Calculated results with some random noise added

Within approximate HSE06, the La$_{Al}$-Si$_{Al}$ complex in α-Al$_2$O$_3$ (No. 167) is found to have an E$_{bind}$ (energy cost of separating the pair) for neutral pair from neutral constituents of 0.67 eV.
Within approximate HSE06, the S$_{C}$-F$_{i}$ complex in 4H-SiC is found to have an E$_{bind}$ (energy cost of separating the pair) for S$_{C}^{2+}$ + F$_{i}^{1+}$ → (S$_{C}$-F$_{i}$)$^{3+}$ of -0.71 eV.